# Surrogate-model predictions for materials that may not exist

According to ML-r2SCAN meta-GGA, amorphous Si72Mg28 oxynitride with 19% N (remark: a learned potential made the glass) has a static dielectric constant of 6.6. According to ML-r2SCAN meta-GGA, zinc gallium indium oxide glass (Zn₀.₇₇Ga₀.₁₉In₀.₀₄O₁.₁₁₅) (remark: a learned potential made the glass) has a static dielectric constant of 12. According to ML-r2SCAN meta-GGA, Te₀.₅Se₀.₂₇Hf₀.₂₃ glass (remark: a learned potential made the glass) has a static dielectric constant of 22. At the ML-r2SCAN meta-GGA level, silicon lanthanum boron oxynitride glass (Si₀.₇₃La₀.₁₇B₀.₁O₁.₇₂₉N₀.₀₉₁) (remark: a learned potential made the glass) shows a static dielectric constant of 6.9. According to ML-r2SCAN meta-GGA, Hf₀.₈₆Ta₀.₀₈Si₀.₀₆Ox glass (remark: a learned potential made the glass) has a static dielectric constant of 18. According to ML-r2SCAN meta-GGA, amorphous Ga28Ge6Si54Se12 (remark: a learned potential made the glass) has a static dielectric constant of 16. According to ML-r2SCAN meta-GGA, Ge₀.₇₂Zn₀.₁₆Si₀.₀₆Ti₀.₀₆Ox glass (remark: a learned potential made the glass) has a static dielectric constant of 7.4. At the ML-r2SCAN meta-GGA level, Si₀.₈₂Ni₀.₁₈ glass (density 2.289 g/cm³) (remark: a learned potential made the glass) shows a static dielectric constant of 18. At the ML-r2SCAN meta-GGA level, amorphous Mg34Si33Al33 oxide (remark: a learned potential made the glass) shows a static dielectric constant of 7.3. At the ML-r2SCAN meta-GGA level, amorphous Sb59Si26Ga15 oxide (remark: a learned potential made the glass) shows a static dielectric constant of 11. According to ML-r2SCAN meta-GGA, Si₀.₇₁Y₀.₂Ta₀.₀₉Ox glass (remark: a learned potential made the glass) has a static dielectric constant of 6.9. At the ML-r2SCAN meta-GGA level, amorphous Ge32Te22Se30S16 (remark: a learned potential made the glass) shows a static dielectric constant of 12. At the ML-r2SCAN meta-GGA level, Hf₀.₄₁Nb₀.₃₅Si₀.₂₄Ox glass (remark: a learned potential made the glass) shows a static dielectric constant of 14. According to ML-r2SCAN meta-GGA, Sb₀.₆₄Se₀.₂₆Te₀.₁ glass (remark: a learned potential made the glass) has a static dielectric constant of 42. At the ML-r2SCAN meta-GGA level, amorphous Zn29P28Si23Ga20 oxide (remark: a learned potential made the glass) shows a static dielectric constant of 6.8. At the ML-r2SCAN meta-GGA level, Zn₀.₇₂In₀.₁₆Si₀.₁₂Ox glass (remark: a learned potential made the glass) shows a static dielectric constant of 12.